Ag2RbSbSe4 (space group I222) | ML-r2SCAN+rVV10 | ΔEf: -0.47 eV atom⁻¹